Estimates, from a fitted model

For each compound: ML-estimated band gap energy [eV]; ML-estimated shear modulus μ [GPa]
Li0.425Ag0.075GePb1.75S4: 2.01 16.4
BaZrSeS2: 1.65 31.9
Si0.58Sn0.42: 0.76 41.4
Cs2In2SiSe6: 2.53 10.0
Ca1.84Ba0.16InAsSe5 [Cmc21]: 2.02 19.8
LiCdInF6: 6.95 26.5
CuRhSe2 [I-42d]: 0.57 27.0
TlPbCl2.7Br0.3: 3.35 9.3
SrGeP2: 1.62 24.8
Ce0.8Dy0.2MoBrO4: 2.27 27.6
AlAs0.65P0.35: 2.16 45.5
Ho2.7V0.3O4: 3.28 66
CsAg2Br3: 3.57 5.2
Sr3As2H4O10: 5.08 30.2
AgSbPbSe1.1S1.9: 1.25 15.3
Cs1.92K0.08S: 3.22 6.6
BaSr3Mg3F14: 9.80 32.3
Mn0.4Pb0.6Sb2S4: 1.22 17.7
Sr0.06Ba1.94Cu2Zn2S5: 2.32 30.9
SrKH3: 4.71 17.3
RbAl2Br7: 5.60 4.46
Ge0.2Te0.39Pb0.61Se0.8: 0.65 14.7
BeLiAsO4: 5.94 49.6
La0.9Y0.1H3 [Fm-3m]: 1.99 42.5